Neural-network predictions for real and hypothetical materials (not simulated directly)

[ML-r²SCAN+rVV10] amorphous Si76N12H12 at 2.401 g/cm³ (remark: a learned potential made the glass): modulus of elasticity = 118 GPa
[ML-r²SCAN+rVV10] a-Al-Zr-O (cation ratio Al:Zr = 83:17) (remark: a learned potential made the glass): modulus of elasticity = 155 GPa
[ML-r²SCAN+rVV10] a-Ge-P-In (4 at.% P and 4 at.% In, balance Ge) (remark: a learned potential made the glass): modulus of elasticity = 76 GPa
[ML-r²SCAN+rVV10] amorphous Ag53P47 oxide (remark: a learned potential made the glass): modulus of elasticity = 49.4 GPa
[ML-r²SCAN+rVV10] amorphous Si64Al36 oxide (remark: a learned potential made the glass): modulus of elasticity = 80 GPa
[ML-DFT-r2SCAN] Co-W-Ta-B metallic glass (14 at.% W, 10 at.% Ta and 5 at.% B, balance Co) (remark: a learned potential made the glass; the modulus is about 15% above a fully relaxed glass's): modulus of elasticity = 179 GPa
[ML-r²SCAN+rVV10] amorphous aluminum silicon yttrium oxide (Al₀.₃₉Si₀.₃₈Y₀.₂₃O₁.₆₉) (remark: a learned potential made the glass): modulus of elasticity = 100 GPa
[ML-r²SCAN+rVV10] amorphous Si44H56 at 2.236 g/cm³ (remark: a learned potential made the glass): modulus of elasticity = 91 GPa
[ML-r²SCAN+rVV10] amorphous Sb31Si11Se43Te15 (remark: a learned potential made the glass): modulus of elasticity = 17.2 GPa
[ML-r²SCAN+rVV10] amorphous gallium tin silicon germanium oxide (Ga₀.₄₄Sn₀.₂₉Si₀.₁₆Ge₀.₁₁O₁.₇₈) (remark: a learned potential made the glass): modulus of elasticity = 103 GPa
[ML-r²SCAN+rVV10] amorphous Al-doped La₂O₃ (18 cation % Al) (remark: a learned potential made the glass): modulus of elasticity = 82 GPa
[ML-r²SCAN+rVV10] a-Ba-Te-O (cation ratio Ba:Te = 91:9) (remark: a learned potential made the glass): modulus of elasticity = 37.7 GPa